# Surrogate-model predictions for real and hypothetical materials

[ML-r2SCAN meta-GGA] Ag (silver), Ni at infinite dilution: solution energy referenced to the solute's elemental chemical potential = 0.94 eV
[ML-r2SCAN meta-GGA] Zn (Fm-3m), dilute Ga solute: solution energy referenced to the solute's elemental chemical potential = 0.18 eV